A fitted model's guesses for real and hypothetical materials (not first-principles results)

1. Cs2HfS4 in Pbca, Se on the S site: an ML model of the study of a defect (r2SCAN+rVV10, against HSE06's band edges) (remark: further charges may be stable) ΔEf of the defect at midgap under optimal growth conditions for its formation 0.1 eV
2. Ga2Se2S in R3m, Se-on-Ga antisite, under the most favorable growth conditions for the defect: ML-r2SCAN+rVV10 with HSE06 band edges (remark: further charges may be stable) formation energy (EF = Eg/2) 1.5 eV
3. Cu2HgSnS4 in I-42m, Li on Hg's site, in the growth that favours it most: ML-r2SCAN with HSE06 band edges (remark: further charges may be stable) formation energy (EF = Eg/2) 0.3 eV
4. MgMoS4 in Amm2, S-on-Mg antisite, under the most favorable growth conditions for the defect: ML-r2SCAN+rVV10 with HSE06 band edges (remark: further charges may be stable) formation energy (EF = Eg/2) 1.3 eV
5. Hg2CdTe2Se in Cmc21, interstitial H: an ML model of the study of a defect (r2SCAN+rVV10, against HSE06's band edges) (remark: further charges may be stable) ΔEf of the defect at midgap under optimal growth conditions for its formation 1.1 eV
6. Li2CaGe2Te4 in R-3m, Pr on the Ca site, under the most favorable growth conditions for the defect: ML-r2SCAN+rVV10 with HSE06 band edges (remark: further charges may be stable) formation energy (EF = Eg/2) 0.4 eV
7. PdSi64 in P-43m, interstitial F: an ML model of the study of a defect (r2SCAN, against HSE06's band edges) (remark: further charges may be stable) ΔEf of the defect at midgap under optimal growth conditions for its formation 2.1 eV
8. SrSn2O5 in P212121, Sr on Sn's site, in the growth that favours it most: ML-r2SCAN with HSE06 band edges (remark: further charges may be stable) formation energy (EF = Eg/2) 3.8 eV
9. TiSn2O4 in P42/mbc, Sn-on-Ti antisite, under the most favorable growth conditions for the defect: ML-r2SCAN with HSE06 band edges (remark: further charges may be stable) formation energy (EF = Eg/2) 0.3 eV
10. K2Sr6Si4O15 in P2/c, interstitial O, in the growth that favours it most: ML-r2SCAN with HSE06 band edges (remark: further charges may be stable) formation energy (EF = Eg/2) 1.5 eV
11. RuMo2Se4 in P-1, Cl on the Se site, under the most favorable growth conditions for the defect: ML-r2SCAN with HSE06 band edges (remark: further charges may be stable) formation energy (EF = Eg/2) 0.5 eV
12. YBi2B3Te3O6 in P4mm, Sn on the B site, under the most favorable growth conditions for the defect: ML-r2SCAN with HSE06 band edges (remark: further charges may be stable) formation energy (EF = Eg/2) 2.1 eV
13. Al2SiTe in I-42d, H in an interstitial position, under the most favorable growth conditions for the defect: ML-r2SCAN+rVV10 with HSE06 band edges (remark: further charges may be stable) formation energy (EF = Eg/2) 1.5 eV
14. La2O2S in P-3m1, S self-interstitial, under the most favorable growth conditions for the defect: ML-r2SCAN with HSE06 band edges (remark: further charges may be stable) formation energy (EF = Eg/2) 2.4 eV
15. Rb5SnP3 in P21/c, P self-interstitial, under the most favorable growth conditions for the defect: ML-r2SCAN+rVV10 with HSE06 band edges (remark: further charges may be stable) formation energy (EF = Eg/2) 0.9 eV
16. Zr4Ti2N6O3 in C2/c, O-on-N antisite, under the most favorable growth conditions for the defect: ML-r2SCAN with HSE06 band edges (remark: further charges may be stable) formation energy (EF = Eg/2) -0.9 eV
17. P2Se3 in C2/m, Se self-interstitial, under the most favorable growth conditions for the defect: ML-r2SCAN+rVV10 with HSE06 band edges (remark: further charges may be stable) formation energy (EF = Eg/2) 1.3 eV
18. AgCuInGaTe4 in I-4, H in an interstitial position, under the most favorable growth conditions for the defect: ML-r2SCAN+rVV10 with HSE06 band edges (remark: further charges may be stable) formation energy (EF = Eg/2) 1.9 eV
19. Cu2ZnGeS4 in I-4, Fe on the Zn site, under the most favorable growth conditions for the defect: ML-r2SCAN with HSE06 band edges (remark: further charges may be stable) formation energy (EF = Eg/2) 0.1 eV
20. Sn3GeSe4 in Pm, As on Se's site, in the growth that favours it most: ML-r2SCAN+rVV10 with HSE06 band edges (remark: further charges may be stable) formation energy (EF = Eg/2) 0.4 eV
21. LiB2O2N in I-4m2, C on the N site, under the most favorable growth conditions for the defect: ML-r2SCAN with HSE06 band edges (remark: further charges may be stable) formation energy (EF = Eg/2) 1.0 eV
22. CdAl2GeAs4 in I-4, S on the Ge site: an ML model of the study of a defect (r2SCAN, against HSE06's band edges) (remark: further charges may be stable) ΔEf of the defect at midgap under optimal growth conditions for its formation 2.5 eV
23. BaCu2GeSe4 in P3121, Cr on the Cu site, under the most favorable growth conditions for the defect: ML-r2SCAN+rVV10 with HSE06 band edges (remark: further charges may be stable) formation energy (EF = Eg/2) 1.4 eV
24. Ba(SeH)F in Amm2, O on the H site, under the most favorable growth conditions for the defect: ML-r2SCAN with HSE06 band edges (remark: further charges may be stable) formation energy (EF = Eg/2) 1.2 eV
25. CaSc2S4 in Pnma, Mg on Sc's site, in the growth that favours it most: ML-r2SCAN with HSE06 band edges (remark: further charges may be stable) formation energy (EF = Eg/2) 0.2 eV
26. fischesserite (Ag3AuSe2), Cu on the Ag site, under the most favorable growth conditions for the defect: ML-r2SCAN with HSE06 band edges (remark: further charges may be stable) formation energy (EF = Eg/2) 0.2 eV
27. Bi2MnHfS6 in P21/c, Fe on the Mn site: an ML model of the study of a defect (r2SCAN, against HSE06's band edges) (remark: further charges may be stable) ΔEf of the defect at midgap under optimal growth conditions for its formation 0.4 eV
28. RbScAl4CTeSe5 in Cm, B on the C site: an ML model of the study of a defect (r2SCAN, against HSE06's band edges) (remark: further charges may be stable) ΔEf of the defect at midgap under optimal growth conditions for its formation 0.7 eV
29. NdSI in R-3m, H in an interstitial position: an ML model of the study of a defect (r2SCAN+rVV10, against HSE06's band edges) (remark: further charges may be stable) ΔEf of the defect at midgap under optimal growth conditions for its formation 1.7 eV
30. Li2CoS2 in Immm, Th on Co's site, in the growth that favours it most: ML-r2SCAN with HSE06 band edges (remark: further charges may be stable) formation energy (EF = Eg/2) 2.8 eV
31. Ag3AsS4 in Pmn21, P on the S site, under the most favorable growth conditions for the defect: ML-r2SCAN with HSE06 band edges (remark: further charges may be stable) formation energy (EF = Eg/2) 2.6 eV
32. PtIn6Ge2O9 in Fm-3m, Ni on Pt's site, in the growth that favours it most: ML-r2SCAN with HSE06 band edges (remark: further charges may be stable) formation energy (EF = Eg/2) 2.2 eV